{"compound": "ZrIr3 (100)/silver copper sulfide (010) interface", "method": "ML-r2SCAN+rVV10", "remark": "this method failed a lab check", "work of separation per unit area [J/m2]": 3.00}
{"compound": "MgCoF5", "space_group": "P21/c", "method": "ML-r2SCAN+U", "bulk modulus K [GPa]": 70}
{"compound": "Al5Ga6Ag2Te10Se3", "space_group": "P21", "method": "ML-DFT (r2SCAN)", "orientation-averaged linear expansion coefficient α(300 K) [10⁻⁶/K]": 9.0}
{"compound": "InGaAs2", "space_group": "P-4m2", "system": "(001)-oriented surface, from the bulk band edges", "method": "ML-r2SCAN+rVV10", "E_vac − E_VBM [eV]": 4.76}